Values estimated by a neural network for materials that may not exist (not simulated directly)

At the ML-r²SCAN+rVV10 level, a (210)-oriented KAsO3 surface [#221] shows a surface energy of 0.69 J m-2.

According to ML-DFT (r2SCAN), a (102)-oriented V3Rh2Pt surface [#123] has a surface energy of 2.51 J m-2.

At the ML-DFT (r2SCAN) level, a (01-15)-oriented CaMnF6 surface [#148] shows a surface energy of 0.47 J m-2.

According to ML-DFT-PBEsol, a (100)-oriented Co2Cu surface [#62] has a surface energy of 2.40 J m-2.